Estimated by a model fitted to DFT

compound & space group & system & functional & remark & result \\
\hline
HfO2 & P21/c & As migration by the interstitial mechanism, monoclinic, charge +5 & estimated DFT (r2SCAN) & - & migration barrier 2.83 eV \\
Si & - & vanadium interstitial defect paired with a vanadium interstitial defect & ML-predicted hybrid DFT (HSE06) & - & E$_{b}$ (neutral pair from neutral constituents, positive = bound) 1.5 eV \\
3C-SiC & F-43m & Be on Si's site next to Cl on C's site & ML-estimated hybrid DFT (HSE06) & - & E$_{b}$ ($\mathrm{Be_{Si}}$′′ + $\mathrm{Cl_{C}}^{•••}$ → ($\mathrm{Be_{Si}}$-$\mathrm{Cl_{C}}$)$^{•}$, positive = bound) 4.41 eV \\
zinc-blende SiGe & F$\bar{4}$3m & manganese dopant on a silicon site paired with a silicon vacancy, alloy with ordered site occupancy & estimated hybrid DFT (HSE06) & - & E$_{b}$ ($\mathrm{Mn_{Si}}^{×}$ + $\mathrm{V_{Si}}^{×}$ → ($\mathrm{Mn_{Si}}$-$\mathrm{V_{Si}}$)$^{×}$, positive = bound) 0.57 eV \\
HfZrO$_{4}$ & Pc & magnesium dopant on a zirconium site paired with a hydrogen interstitial defect, alloy with ordered site occupancy & ML-estimated hybrid DFT (HSE06) & shallow levels aren't counted & (−3/−1) level relative to the valence band maximum 4.44 eV \\
wurtzite GaN & P63mc & Se on N's site next to interstitial Cu & ML-predicted hybrid DFT (HSE06) & - & E$_{b}$ ($\mathrm{Se_{N}}^{•}$ + $\mathrm{Cu_{i}}$′ → ($\mathrm{Se_{N}}$-$\mathrm{Cu_{i}}$)$^{×}$, positive = bound) 0.85 eV \\
C54 TiSi$_{2}$ & Fddd & bismuth–vacancy pair moving on the silicon sublattice & ML-DFT (r2SCAN) & - & migration barrier 1.42 eV \\
wurtzite ZnO & P63mc & Fe on Zn's site next to Na on Zn's site & ML-hybrid DFT (HSE06) & - & E$_{b}$ (neutral pair from neutral constituents, positive = bound) 2.42 eV \\